Estimates from a network trained on simulations

ML-r2SCAN run on Ba2Mg4Zn2NiSn6 (R3m) finished: mean sound speed = 2.36 km s⁻¹
ML-r2SCAN run on Ca2Zr4Ni6SbP4Pb3 (Amm2) finished: mean sound speed = 2.94 km s⁻¹
ML-r2SCAN run on Al6AuP (P-6m2) finished: mean sound speed = 2.95 km s⁻¹
ML-r2SCAN+rVV10 run on C6K8O4 (P-1) finished: mean sound speed = 2.67 km s⁻¹
ML-r2SCAN+rVV10 run on SbMo3Se8 (P-6m2) finished: mean sound speed = 2.27 km s⁻¹
ML-r2SCAN run on Mg6Ca5 (Immm) finished: mean sound speed = 3.34 km s⁻¹
ML-r2SCAN run on ScMoFe2Si2N (Cm) finished: mean sound speed = 4.46 km s⁻¹
ML-r2SCAN run on HfNi5Al2 (I4/mmm) finished: mean sound speed = 3.46 km s⁻¹